formula  space group  case  method  remark  result
ThO2 (110) (fluorite type)–Na (110) interface  -  -  ML-r²SCAN+rVV10  this method failed a lab check  work of separation 0.78 J/m²
CaF2  Pna21  -  ML-DFT-r2SCAN  -  electronic permittivity by r2SCAN 2.22
non-crystalline Ge5Sb5Se61Te29  -  -  ML-DFT-r2SCAN  a learned potential made the glass  static dielectric constant 19.0
BaTi3Ga5  P6/mmm  -  ML-DFT-r2SCAN  -  plasma frequency 2.52 eV
Bi  R-3m  dilute Zr solute  ML-r²SCAN+rVV10  -  heat of solution from its element 0.82 eV
monoclinic MoRaO4  P21/c  -  ML-r²SCAN+U  -  bulk modulus 46.6 GPa
monoclinic PbNCoH6I3  Pm  -  ML-r²SCAN+rVV10  -  hole mass 0.94 m_e
Dy3Er2S6  C2/m  -  ML-DFT-PBEsol  -  shear modulus 51 GPa
NbSi2 (0001) deposited on BaI2 (100), lattice match 2  -  -  ML-r²SCAN+rVV10  this method failed a lab check  work of separation 0.51 J/m²
ZrSiS contact to single-layer ZrSe3  -  -  ML-r²SCAN+rVV10  -  unrelaxed work of separation 0.36 J/m²
rhombohedral Rh4Sc3 (0001)  R-3  -  ML-r²SCAN+rVV10  -  work function 3.70 eV
orthorhombic MnN (manganese mononitride)  Pmn21  -  ML-DFT-r2SCAN  -  mean linear thermal expansion at 300 K 5.5 ppm/K